crystal	space group	theory	result
LaO4ScZn	Imma, No. 74	ML-r2SCAN+U	elastic tensor component C44 64.1 GPa
NdB6 (111) on top of Ti2AlC (0001)	-	ML-r2SCAN+rVV10	shortest nearest-neighbour distance across the interface 2.24 Å